Estimates, from a fitted model

# ML-estimated modulus of compression [GPa]; ML-estimated heat of formation [eV/atom]; ML-estimated θ_D [K]; ML-estimated highest optical phonon frequency [meV]
orthorhombic Ir1 Mn2 S4 (Pnma), 80 -0.75 310 46.9
Sc0.9Hf0.1F3.1, 66 -4.22 450 74.1
Al2 Co1, 130 -0.40 580 49.2
Re1 Zn22, 90 -0.05 310 29.4
Na2 O10 Pd3 Sc4, 140 -2.52 460 81.2
Au0.7Os0.3, 220 0.29 220 22.5
S1 Zn2, 57 -0.54 300 36.6
Cr1 I2 O6, 41 -0.84 280 106